Estimates, from a fitted model

# ML-estimated ε_∞; ML-estimated enthalpy of formation [eV/atom]; ML-estimated total thermal conductivity [W/(m K)]
Ba0.95Sr0.05CuN, 8.4 -0.50 2.6
La₆Cr₅Co₃O₂₄, 5.0 -2.70 2.1
K₂FeCl₄, 2.68 -1.84 1.2
SmSc₃Br₃Cl₉, 3.33 -2.36 1.2
BrF₄, 2.60 -1.00 1.2
Ti₃Al₂Fe₃F₂₄, 2.24 -3.28 1.7
Ba₃InRhO₆, 4.60 -2.36 1.5
LiNbTiO₅, 4.62 -2.96 2.7